Neural-network predictions for known or invented materials (not simulated directly).

tetragonal AlInAs₂(001) [zincblende (100)] with a stannite Cu₂CdSnTe₄(001) overlayer; ML-r2SCAN+rVV10 with HSE06 band edges; ΔE_v (film relative to the substrate) -0.1 eV
tetragonal CdGeAs₂(101) with a hexagonal InGaO₃(0001) overlayer; ML-r2SCAN+rVV10 with HSE06 band edges; ΔE_v (film relative to the substrate) -3.1 eV
orthorhombic In₄Se₃(010) with a cubic RbF(100) overlayer; ML-r2SCAN+rVV10 with HSE06 band edges; ΔE_v (film relative to the substrate) -4.1 eV
rhombohedral CuGaO₂(112̄0) with a hexagonal CdS(101̄0) overlayer; ML-r2SCAN+rVV10 with HSE06 band edges; ΔE_v (film relative to the substrate) -0.7 eV